Compound  Symmetry  Case  Functional  Estimated band gap energy at the crystal face [eV]
(102)-oriented Sn2AgBr5 surface  I4/mcm  -  ML-r2SCAN+rVV10  2.19
tricalcium phosphate (Ca3(PO4)2)  R-3  (0001)-oriented surface  ML-DFT-r2SCAN  4.82
(001)-oriented YKTe2 surface  C2/c  -  ML-DFT-r2SCAN  1.51
(100)-oriented TiCaGeO5 surface  C2/c  -  ML-DFT-r2SCAN  2.84